1. Er<sub>3</sub>Si<sub>5</sub>/AlGaSb<sub>2</sub> (110) contact: ML-r²SCAN interfacial energy 0.22 J/m²
2. AuSn on GaN(0001): ML-r²SCAN interfacial energy 1.30 J/m²
3. tungsten disilicide/cadmium telluride (001) contact: ML-r²SCAN interfacial energy 2.06 J/m²
4. Lu5Si3 on AlP(110): ML-r²SCAN interfacial energy 0.10 J/m²
5. VSi2 on CdS(0001): ML-r²SCAN interfacial energy 1.34 J/m²
6. calcium monosilicide/aluminum arsenide (001) contact: ML-r²SCAN interfacial energy -0.30 J/m²
7. Rh<sub>2</sub>Sn/germanium (111) contact: ML-r²SCAN interfacial energy 0.06 J/m²
8. La<sub>5</sub>Si<sub>3</sub>/SiGe (110) contact: ML-r²SCAN interfacial energy -0.19 J/m²
9. strontium monosilicide/gallium arsenide (100) contact: ML-r²SCAN interfacial energy -0.66 J/m²
10. vanadium diboride/germanium (111) contact: ML-r²SCAN interfacial energy 1.72 J/m²
11. zirconium digermanide/Ga<sub>2</sub>AsP (110) contact: ML-r²SCAN interfacial energy 0.60 J/m²
12. cobalt monosilicide/zinc oxide (10-10) contact: ML-r²SCAN interfacial energy 1.64 J/m²